Estimated by a model fitted to DFT

## 4H-SiC (space group P63mc), extra Mn atom between lattice sites as a nearest neighbour of O at an interstitial site
surrogate HSE06 results
remark: shallow levels aren't counted
transition level above valence band (+1/0): 2.28 eV

## wurtzite GaN, K_Ga-Si_Ga complex
ML-estimated HSE06 results
remark: shallow levels aren't counted
+2/+1 ionization level above the VBM: 0 eV

## β-Si3N4, Sb_Si-H_i pair
surrogate HSE06 results
remark: shallow levels aren't counted
thermodynamic -2/-4 level above the valence band: 5.75 eV

## HfO2 (space group Pca21), N at an interstitial site in the first coordination shell of the Na-on-Hf substitution
surrogate HSE06 results
remark: shallow levels aren't counted
transition level above valence band (-1/-2): 2.67 eV

## α-quartz SiO2, P_Si-N_i complex
ML-HSE06 results
remark: shallow levels aren't counted
thermodynamic +3/+2 level above the valence band: 0.12 eV

## wurtzite AlN, Mn on Al's site next to Y on Al's site
ML-estimated HSE06 results
remark: shallow levels aren't counted
position of the +2/+1 level above the VBM: 0.66 eV

## monoclinic ZrO2, Zn on Zr's site next to interstitial H
surrogate HSE06 results
remark: shallow levels aren't counted
ε(+2/+1) referenced to the valence band edge: 0.24 eV

## corundum (Al2O3), N atom occupying an O site next to a Ni interstitial
ML-estimated HSE06 results
remark: shallow levels aren't counted
+3/+2 charge-state transition energy above the VBM: 0.65 eV

## fluorite CeO2, complex of the Ce vacancy and an extra F atom between lattice sites at nearest-neighbour separation
ML-estimated HSE06 results
remark: shallow levels aren't counted
transition level for -3/-5 relative to the VBM: 2.1 eV

## cubic Sc2O3 (space group Ia-3), complex of F at a site normally held by O and substitutional Ca on the Sc site at nearest-neighbour separation
ML-HSE06 results
remark: shallow levels aren't counted
+1/0 level, VBM-referenced: 0.41 eV

## orthorhombic Si2N2O, Na_Si-Fe_i pair
surrogate HSE06 results
remark: shallow levels aren't counted
(+1/0) level measured from the valence band maximum: 1.27 eV

## SiGe, ordered as zinc blende (the real alloy is random), first-neighbour pair formed by the Nb-on-Si substitution and As at a site normally held by Si
surrogate HSE06 results
remark: shallow levels aren't counted
energy of the +1/0 transition above the valence band top: 0.7 eV